Hf(OH)F(011) surface in Pmma
functional: ML-r²SCAN
filled surface states above valence top: 0.21 eV

ScZn2Al in P6222
functional: ML-r²SCAN
hydrostatic bulk modulus: 89 GPa